Estimates from a network trained on simulations for possibly hypothetical materials

a-Fe–Co–Cr–Nb (40 at.% Fe, 34 at.% Co, 14 at.% Cr and 12 at.% Nb) by ML-DFT-r2SCAN (remark: a learned potential made the glass) → density (d) 8.06 g/cm³
a-Co–W–Ge–B (52 at.% Co, 29 at.% W, 11 at.% Ge and 8 at.% B) by ML-DFT-r2SCAN (remark: a learned potential made the glass) → density (d) 12.69 g/cm³
melt-quenched amorphous SiAlBOx (Si:Al:B = 71:19:10) by ML-r2SCAN+rVV10 (remark: a learned potential made the glass) → density (d) 2.25 g/cm³
amorphous Ni58Ge29Hf13 oxide by ML-r2SCAN+rVV10 (remark: a learned potential made the glass) → density (d) 5.93 g/cm³
melt-quenched amorphous bismuth strontium oxide (Sr/(Bi+Sr) = 0.23) by ML-r2SCAN+rVV10 (remark: a learned potential made the glass) → density (d) 7.37 g/cm³
amorphous B53Si37Zr10 oxide by ML-r2SCAN+rVV10 (remark: a learned potential made the glass) → density (d) 2.35 g/cm³
melt-quenched amorphous LaTaTiOx (La:Ta:Ti = 41:38:21) by ML-r2SCAN+rVV10 (remark: a learned potential made the glass) → density (d) 6.61 g/cm³
amorphous Si44La32Fe24 oxide by ML-r2SCAN+rVV10 (remark: a learned potential made the glass) → density (d) 4.43 g/cm³
melt-quenched amorphous YTaTiOx (Y:Ta:Ti = 44:42:14) by ML-r2SCAN+rVV10 (remark: a learned potential made the glass) → density (d) 6.50 g/cm³
a-Mo–Co–B (55 at.% Mo, 29 at.% Co and 16 at.% B) by ML-DFT-r2SCAN (remark: a learned potential made the glass) → density (d) 9.34 g/cm³
amorphous Se73Ga24Zn3 oxide by ML-r2SCAN+rVV10 (remark: a learned potential made the glass) → density (d) 4.24 g/cm³
melt-quenched amorphous PSrSiOx (P:Sr:Si = 61:27:12) by ML-r2SCAN+rVV10 (remark: a learned potential made the glass) → density (d) 3.12 g/cm³
a-Mg–Sc–La (55 at.% Mg, 23 at.% Sc and 22 at.% La) by ML-DFT-r2SCAN (remark: a learned potential made the glass) → density (d) 3.35 g/cm³
melt-quenched amorphous Ge–Si–Se–S (29 at.% Ge, 5 at.% Si, 30 at.% Se and 36 at.% S) by ML-r2SCAN+rVV10 (remark: a learned potential made the glass) → density (d) 3.29 g/cm³
melt-quenched amorphous B-Si-O-N (cation ratio B:Si = 70:30, N/(N+O) = 0.33) by ML-r2SCAN+rVV10 (remark: a learned potential made the glass) → density (d) 2.09 g/cm³
melt-quenched amorphous P–N (86 at.% P and 14 at.% N) by ML-DFT-r2SCAN (remark: a learned potential made the glass) → density (d) 2.94 g/cm³
melt-quenched amorphous InSnZnAlOx (In:Sn:Zn:Al = 74:17:5:4) by ML-r2SCAN+rVV10 (remark: a learned potential made the glass) → density (d) 6.69 g/cm³
melt-quenched amorphous HfTiNbTaOx (Hf:Ti:Nb:Ta = 28:28:24:20) by ML-r2SCAN+rVV10 (remark: a learned potential made the glass) → density (d) 6.33 g/cm³
melt-quenched amorphous Y-Si-O-N (cation ratio Y:Si = 57:43, N/(N+O) = 0.5) by ML-r2SCAN+rVV10 (remark: a learned potential made the glass) → density (d) 4.36 g/cm³
amorphous Fe85P15 oxide by ML-r2SCAN+rVV10 (remark: a learned potential made the glass) → density (d) 4.52 g/cm³
melt-quenched amorphous HfSiZrMgOx (Hf:Si:Zr:Mg = 52:30:10:8) by ML-r2SCAN+rVV10 (remark: a learned potential made the glass) → density (d) 6.48 g/cm³
melt-quenched amorphous germanium boron barium oxide (B/(Ge+B+Ba) = 0.16, Ba/(Ge+B+Ba) = 0.07) by ML-r2SCAN+rVV10 (remark: a learned potential made the glass) → density (d) 3.77 g/cm³
a-NiTa (atomic ratio Ni:Ta = 60:40) by ML-DFT-r2SCAN (remark: a learned potential made the glass) → density (d) 13.29 g/cm³
amorphous Hf63As21Sn16 oxide by ML-r2SCAN+rVV10 (remark: a learned potential made the glass) → density (d) 7.77 g/cm³